ML estimates

| Compound | Symmetry | System | Method | Remark | Result |
|---|---|---|---|---|---|
| Ag3SeF2Cl6 | C2/m | - | ML-r2SCAN+U+rVV10 | - | formation enthalpy -0.74 eV per atom |
| monoclinic SiNP(001) surface | P21 | from the bulk band edges | ML-r2SCAN+rVV10 | - | ionization potential 6.05 eV |
| amorphous Zn62W23Ge10In5 oxide | - | - | ML-r2SCAN+rVV10 | a learned potential made the glass | E-modulus 68 GPa |
| amorphous Si0.7Sr0.18Y0.07Ti0.05O1.127N0.438 | - | - | an ML model of a learned potential | - | mass density 3.19 g cm⁻³ |
| I4/mmm NbPd3(001) on Cmc21 SrBi2Ta2O9(100) | - | - | ML-r2SCAN+rVV10 | this method failed a lab check | work of interfacial separation 3.45 J/m² |
| rhombohedral NaTl2IrO6 | R3 | - | ML-DFT (r2SCAN) | - | plasma energy ħω_p 0.40 eV |
| monoclinic Ti8Nb2Ir(11-2) surface | C2/m | - | ML-DFT (r2SCAN) | - | E_surf 2.09 J/m² |
| triclinic CdMo3Se4 | P-1 | neutral Se vacancy defect, Se-rich | ML-DFT (r2SCAN) | - | defect formation energy 2.78 eV |